Neural-network predictions for materials that may not exist (not first-principles results).

formula	symmetry	method	remark	result
ZrSb3	I4/mmm, no. 139	ML-DFT (r2SCAN)	without LO-TO splitting	highest zone-center phonon 183 cm⁻¹
Ca8Mg2Ni	C2/m	ML-DFT (r2SCAN)	-	plasma frequency 2.91 eV